Surrogate-model predictions

[surrogate r²SCAN+rVV10] AuSn₄(010) (Ccce)/nickel ditelluride (0001) (P3̄m1): work of separation = 0.5 J m⁻²
[surrogate r²SCAN+rVV10] CuAu₃(100) (Pm3̄m)/thorium mononitride (100) (Fm3̄m): work of separation = 2.5 J m⁻²
[surrogate r²SCAN+rVV10] nickel(111) on a palladium monosilicide (111) substrate (remark: this method has passed no lab check, and failed one on pairs that react): work of separation = 3.6 J m⁻²
[surrogate r²SCAN+rVV10] Pd(111) on BaO(110) (rock salt structure) (remark: this method failed a lab check: a work of adhesion's change between two substrates): work of separation = 1.4 J m⁻²
[surrogate r²SCAN+rVV10] sodium magnesium fluoride (001) (Pnma)/lanthanum zirconate (110) (Fd3̄m): work of separation = 0.6 J m⁻²
[surrogate r²SCAN+rVV10] diplatinum silicide (112) (I4/mmm)/bismuth oxyselenide (103) (I4/mmm) (remark: this method failed a lab check: work of separation): work of separation = 1.2 J m⁻²
[surrogate r²SCAN+rVV10] P42/mmc PtS(101) on R-3c TeO3(11-20): work of separation = 1.5 J m⁻²
[surrogate r²SCAN+rVV10] ScPtSb(110) (F4̄3m)/potassium fluoride (100) (Fm3̄m): work of separation = 0.6 J m⁻²
[surrogate r²SCAN+rVV10] magnesium scandium sulfide (110) (Fd3̄m)/Si₃Ge(112) (P4̄m2) [diamond structure (110)]: work of separation = 1.3 J m⁻²
[surrogate r²SCAN+rVV10] Pm-3m NdCd(111) on Pm-3m TbMg(100): work of separation = 1.9 J m⁻²
[surrogate r²SCAN+rVV10] P63/mmc GaS(0001) on R-3m Bi2Te2Se(0001): work of separation = 0.2 J m⁻²
[surrogate r²SCAN+rVV10] iron(110) on a SrO-terminated strontium titanate (001) substrate (remark: this method failed a lab check: a work of adhesion's change between two substrates): work of separation = 1 J m⁻²
[surrogate r²SCAN+rVV10] titanium nitride (100) (Fm3̄m)/gold(110) (Fm3̄m): work of separation = 1.6 J m⁻²
[surrogate r²SCAN+rVV10] Im-3m Na(110) on Pnma FeB(110): work of separation = 1.3 J m⁻²
[surrogate r²SCAN+rVV10] rhenium(0001) (P6₃/mmc)/gallium phosphate (0001) (P3₁21) (remark: this method failed a lab check: work of separation): work of separation = 2.4 J m⁻²
[surrogate r²SCAN+rVV10] VIr₃(110) (Pm3̄m)/nickel diantimonide (101) (Pnnm): work of separation = 3 J m⁻²
[surrogate r²SCAN+rVV10] ditungsten carbide (101) (Pbcn)/triiron silicide (111) (Fm3̄m): work of separation = 5.1 J m⁻²
[surrogate r²SCAN+rVV10] Fm-3m TbTe(100) on Fd-3m LaNi2(111): work of separation = 1.4 J m⁻²
[surrogate r²SCAN+rVV10] gallium(111) (Cmce)/vanadium aluminum carbide (101̄0) (P6₃/mmc): work of separation = 2.2 J m⁻²
[surrogate r²SCAN+rVV10] ThRh₃(100) (Pm3̄m)/dihafnium sulfide (0001) (P6₃/mmc): work of separation = 6.3 J m⁻²
[surrogate r²SCAN+rVV10] Co₂FeAl(100) (Fm3̄m)/TmMg(100) (Pm3̄m): work of separation = 3.7 J m⁻²
[surrogate r²SCAN+rVV10] Na₂HgO₂(001) (I4/mmm)/indium oxide (100) (Ia3̄): work of separation = 0.5 J m⁻²
[surrogate r²SCAN+rVV10] Cu₃Au(111) on an Al-terminated vanadium aluminum carbide (0001) substrate (remark: this method has passed no lab check, and failed one on pairs that react): work of separation = 3.2 J m⁻²
[surrogate r²SCAN+rVV10] P6/mmm NdGa2(0001) on P-3m1 ZrSe2(0001) (remark: this method failed a lab check: work of separation): work of separation = 1.7 J m⁻²
[surrogate r²SCAN+rVV10] zinc selenide (110) (F4̄3m)/CuBSe₂(101) (I4̄2d): work of separation = 0.7 J m⁻²
[surrogate r²SCAN+rVV10] hafnium dihydride (101) (I4/mmm)/AuZn(111) (Pm3̄m): work of separation = 2 J m⁻²
[surrogate r²SCAN+rVV10] thallium(0001) on a cobalt disilicide (110) substrate (remark: this method has passed no lab check, and failed one on pairs that react): work of separation = 1.5 J m⁻²
[surrogate r²SCAN+rVV10] strontium(001) on a magnesium tungstate (010) substrate (remark: this method failed a lab check: a work of adhesion's change between two substrates): work of separation = 0.9 J m⁻²
[surrogate r²SCAN+rVV10] hafnium diselenide (0001) (P3̄m1)/ZnPdF₆(0001) (R3̄): work of separation = 0.3 J m⁻²
[surrogate r²SCAN+rVV10] nickel(II) sulfide (022̄1) (R3m)/Co₂AlSi₂(011̄1) (P3̄m1): work of separation = 2.2 J m⁻²
[surrogate r²SCAN+rVV10] cerium(001) on a strontium fluoride (111) substrate (remark: this method failed a lab check: a work of adhesion's change between two substrates): work of separation = 0.7 J m⁻²
[surrogate r²SCAN+rVV10] lanthanum scandate (001) (Pnma)/ruthenium diarsenide (010) (Pnnm): work of separation = 1 J m⁻²